Machine-learning estimates for real and hypothetical materials (not simulated directly).

ML-r2SCAN+rVV10 with HSE06 band edges predicts that zirconium monotelluride (10-11)/tantalum(V) nitride (110) (remark: this method failed a lab check) has an electron barrier of 0.13 eV.